Rough figures, taken from calculations and perturbed at random

Task: estimate the approximate HSE06 result for the nearest-neighbour configuration of Zr substituting for Ga and the Li_Ga substitutional defect in β-Ga2O3.
Answer: binding energy of the neutral pair 3.45 eV

Q: What does approximate HSE06 give for substitutional F on the O sublattice paired with Sn replacing an In atom in bixbyite In2O3 (Ia-3)?
A: The E_B (neutral) is -0.32 eV.

Q: What does approximate HSE06 give for Ga on Hf's site next to Sr on Hf's site in HfZrO4 (Pc) (an ordered alloy) (remark: the host may rearrange around Ga_Hf–Sr_Hf(0); the host may rearrange around Ga_Hf(+1); the host may rearrange around Sr_Hf(+2))?
A: The binding energy (positive if they attract) (Fermi level at the host's own trapped hole's level) is 0.66 eV.

Q: What does approximate HSE06 give for the 1NN complex of the C_i defect with Ge occupying one Si site in 4H-SiC?
A: The fixed-charge binding energy (q = +2) is 0.14 eV.

Q: What does approximate HSE06 give for the Ti-on-Al substitution in the first coordination shell of La at a site normally held by Al in α-Al2O3 (R-3c)?
A: The charge-conserving binding energy for La_Al(+1) + Ti_Al(+1) → La_Al–Ti_Al(+2) is 0.19 eV.

Task: estimate the approximate HSE06 result for Be substituting for B immediately neighbouring Si substituting for B in hexagonal BN.
Answer: pair binding energy (Be_B(-1) + Si_B(+1) → Be_B–Si_B(0)) 0.94 eV

Q: What does approximate HSE06 give for a nearest-neighbor pair of a H_i interstitial and a vacancy on the Al site in rhombohedral LaAlO3 (R-3c) (remark: the host may rearrange around v_Al–H_i(0))?
A: The binding energy (positive if they attract) (between neutral defects) is 6.37 eV.

Task: estimate the approximate HSE06 result for a Ga atom occupying a Ge site paired with Ga at a Ge site in rutile GeO2 (P42/mnm).
Answer: binding energy with pair and constituents neutral -0.19 eV

Task: estimate the approximate HSE06 result for Lu on the Hf sublattice directly beside an extra Cu atom between lattice sites in monoclinic HfO2 (P21/c).
Answer: energy lowering upon pairing, Lu_Hf(-1) + Cu_i(+3) → Lu_Hf–Cu_i(+2) 0.74 eV

Task: estimate the approximate HSE06 result for the Pt-on-Si substitution and O at an interstitial site side by side in silicon.
Answer: neutral-state association energy 0.66 eV

Q: What does approximate HSE06 give for Nb on Zr's site next to Sc on Zr's site in monoclinic ZrO2 (P21/c)?
A: The association energy for Nb_Zr(+1) + Sc_Zr(-1) → Nb_Zr–Sc_Zr(0) is 0.37 eV.

Task: estimate the approximate HSE06 result for the V_Si-H_i complex in zinc-blende SiGe (an ordered alloy).
Answer: binding energy (positive if they attract) (between neutral defects) 2.3 eV

Task: estimate the approximate HSE06 result for a single C atom replacing Ga paired with Ca occupying one Ga site at nearest-neighbour distance in wurtzite GaN (P63mc).
Answer: binding energy with the Fermi level at the conduction band's bottom 1.57 eV

Task: estimate the approximate HSE06 result for a complex of substitutional C on the As sublattice and a Ga_As substitution in zinc-blende GaAs (F-43m).
Answer: complex binding energy for total charge -1 0.49 eV

Task: estimate the approximate HSE06 result for a nearest-neighbor pair of a N atom occupying an O site and substitutional Li on the Zn sublattice in wurtzite ZnO (P63mc) (remark: the host may rearrange around Li_Zn–N_O(+2); Li_Zn probably holds its hole too weakly here; the host may rearrange around N_O(+3)).
Answer: energy gain upon Li_Zn(-1) + N_O(+3) → Li_Zn–N_O(+2) 2.08 eV

Q: What does approximate HSE06 give for the nearest-neighbour configuration of the O vacancy and N occupying one O site in cuprite Cu2O?
A: The binding energy of the neutral pair is 0.46 eV.

Task: estimate the approximate HSE06 result for a complex of Cl in place of one Se atom and a Ta atom occupying a W site in 2H-WSe2.
Answer: binding energy (Fermi level at the valence band's top) 1.1 eV

Q: What does approximate HSE06 give for a missing tungsten atom next to a hydrogen atom at an interstitial site in 2H-WS2 (P63/mmc)?
A: The charge-neutral pair binding energy is 2.43 eV.

Task: estimate the approximate HSE06 result for a complex of boron replacing a silicon atom and boron on the silicon site in hafnon, HfSiO4 (remark: the host may rearrange around B_Si–B_Si(0)).
Answer: binding energy (positive if they attract) (between neutral defects) 0.57 eV

Task: estimate the approximate HSE06 result for aluminum replacing a gallium atom paired with a hydrogen interstitial in InGaZnO4 (P2/m) (an ordered alloy).
Answer: defect-pair binding energy for Al_Ga(0) + H_i(+1) → Al_Ga–H_i(+1) -0.13 eV

Task: estimate the approximate HSE06 result for the N_O substitutional defect next to C at a site normally held by O in α-quartz SiO2 (remark: C_O–N_O(-1) has rearranged away from the named sites; C_O–N_O(-1) may not be converged).
Answer: complex binding energy for total charge -1 1.45 eV

Task: estimate the approximate HSE06 result for boron at a magnesium site next to scandium on the magnesium site in rock-salt MgO.
Answer: charge-conserving binding energy for B_Mg(-1) + Sc_Mg(+1) → B_Mg–Sc_Mg(0) 1.18 eV

Q: What does approximate HSE06 give for the F_O substitutional defect paired with one F atom in place of a host O atom at nearest-neighbour distance in rutile TiO2 (remark: sensitive to the host's soft mode)?
A: The binding energy (positive if they attract) (F_O(+1) + F_O(+1) → F_O–F_O(+2)) is -0.32 eV.